Predictions of a model fitted to DFT for real and hypothetical materials (not first-principles results):

Formula, Symmetry, Theory, Remark, Result
"BaTi0.5Ge0.5O3/La0.5Y0.5ScO3, pseudomorphic on LaGaO3(001)", -, an ML model of a dielectric-dependent hybrid + SOC, this method failed a lab check, ΔEc (second layer relative to the first layer) 1.91 eV
trigonal In3AlSc6Mg2C2, P3, ML-DFT-r2SCAN, -, direction-averaged coefficient of linear thermal expansion (CLTE) at room temperature 11.0 ppm/°C
cubic RuMg23Pd6, Fm-3m, ML-DFT-r2SCAN, -, G-modulus 29.2 GPa
trigonal magnesium iodide (0001)/tetragonal platinum(II) sulfide (100), -, ML-r2SCAN+rVV10, this method failed a lab check, interfacial work of separation 0.41 J m⁻²